Estimated by a model fitted to DFT

- film of HgIn(10-14) [R-3m] on SiGe(110) [F-43m]: estimated r²SCAN+rVV10 (remark: this method failed a lab check: work of separation) work of separation W_sep 1.61 J/m^2
- film of CoF2(100) [P42/mnm] on GaP(110) [F-43m]: estimated r²SCAN+rVV10 work of separation W_sep 0.71 J/m^2
- film of LaAlO3(100) [Pm-3m] on Cu2CdSnS4(001) [I-42m]: estimated r²SCAN+rVV10 work of separation W_sep 0.96 J/m^2
- film of HgCdTe2(112) [P-4m2] [zincblende (110)] on SrMg2N2(0001) [P-3m1]: estimated r²SCAN+rVV10 work of separation W_sep 0.51 J/m^2
- film of WN(10-10) [P-6m2] on KDyS2(10-14) [R-3m]: estimated r²SCAN+rVV10 (remark: this method failed a lab check: work of separation) work of separation W_sep 0.65 J/m^2
- Cu3Au(111) on a Sr-terminated SrHfO3(010) substrate: estimated r²SCAN+rVV10 (remark: this method failed a lab check: a work of adhesion's change between two substrates) work of separation W_sep 0.99 J/m^2
- film of Ni3Se2(10-11) [R32] on SrF2(110) [Fm-3m]: estimated r²SCAN+rVV10 (remark: this method failed a lab check: work of separation) work of separation W_sep 0.4 J/m^2
- film of YB12(111) [Fm-3m] on Ta5N6(0001) [P63/mcm]: estimated r²SCAN+rVV10 work of separation W_sep 4.1 J/m^2